compound  symmetry  case  method  remark  result
AlAs–AlAs heterointerface on a (001) GaAs substrate  -  -  ML-HSE06 + spin-orbit coupling  this method failed a lab check  conduction band lineup (second layer measured from the first layer) 0.00 eV
W(110)/MgWO$_4$(010)  -  -  ML-r²SCAN+rVV10 with HSE06 band edges  -  n-SBH 0.48 eV
BaPt6Ga4  P-6m2  -  ML-r2SCAN meta-GGA  -  rigidity modulus 47.2 GPa
tetragonal Lu$_3$Si  P4$_2$/n  (310) surface plane  ML-r2SCAN meta-GGA  -  work function φ 3.29 eV
Hf2Ti2As2O11  C2/m  (010) surface, from the bulk band edges  ML-r2SCAN meta-GGA  -  E$_{vac}$ − E$_{VBM}$ 6.83 eV
Cd2SeS  I-42d  -  ML-r2SCAN meta-GGA  without LO-TO splitting  maximum zone-center phonon frequency (no LO-TO splitting) 273 1/cm
BiNbO4  Cmc21  -  ML-HSE06 hybrid DFT  -  predicted band gap 3.81 eV
orthorhombic La$_2$Rh$_3$Sn$_5$  Ibam  -  ML-r2SCAN meta-GGA  -  electrical resistivity at 300 K 86 μΩ·cm
triclinic C$_{12}$H$_{15}$NO$_4$Se  P$\bar{1}$  -  ML-r²SCAN+rVV10  -  electron effective mass m* 6.6 m₀
Ru(0001)/Mo-terminated Mo$_3$Si(110)  -  -  ML-r²SCAN+rVV10  this method failed a lab check  reversible work per unit area to separate the interface into two free surfaces 5.08 J/m^2
amorphous In50Zn18Si16Ga16 oxide  -  -  ML-r²SCAN+rVV10  a learned potential made the glass  mass density 5.70 g/cm3
cubic ZnO  Fm$\bar{3}$m  V$_{O}$ migration, ion charge: -2, path: the easiest  ML-HSE06 on a learned potential's paths  -  activation barrier for hopping 1.36 eV
Ag(100) contact to ML BiOI  -  -  ML-r²SCAN+rVV10 with HSE06 band edges  this method failed a lab check  n-SBH -0.57 eV
orthorhombic Ti$_3$Ag  Cmcm  -  ML-r2SCAN meta-GGA  -  plasma energy ħω_p 2.11 eV
Ge(110)/Ta$_3$N$_5$(001) interface  -  -  ML-r²SCAN+rVV10 with HSE06 band edges  -  valence band lineup (film measured from the substrate) 1.86 eV
monoclinic Sr$_4$Sn$_2$GeS$_8$  Cm  -  ML-r²SCAN+rVV10  -  bulk modulus B$_0$ 38.5 GPa
glassy Al$_{21.9}$W$_8$Zn$_{6.6}$O$_{63.5}$  -  -  ML-r2SCAN meta-GGA  a learned potential made the glass  total dielectric constant (electronic + ionic) 9.7
Cr(110)/Hf-terminated SrHfO$_3$(010)  -  -  ML-r²SCAN+rVV10 with HSE06 band edges  -  n-SBH 1.89 eV
InAlAs$_2$(001)/LaRu$_2$ interface  -  -  ML-r²SCAN with HSE06 band edges  this method failed a lab check  n-SBH 0.17 eV
BaHgGe  F-43m  (100) surface  ML-r2SCAN meta-GGA  -  surface energy per unit area 0.43 J/m^2
InAs–GaSb$_{0.0625}$As$_{0.9375}$ heterointerface on a (001) GaAs substrate  -  -  ML-HSE06 + spin-orbit coupling  this method failed a lab check  conduction band lineup (second layer measured from the first layer) 0.54 eV
tetragonal CaPt$_{10}$Cu$_{18}$Zn$_3$  P4/mmm  -  ML-r2SCAN meta-GGA  -  formation energy -0.24 eV/atom
trigonal NbZnTe$_6$Pd$_5$  P3m1  (11$\bar{2}$0) surface plane  ML-RPBE  -  E$_{ads}$(C) from RPBE 3.63 eV
amorphous Ge61Ga16S23  -  -  ML-r²SCAN+rVV10  a learned potential made the glass  energy of formation from the elements -0.09 eV/atom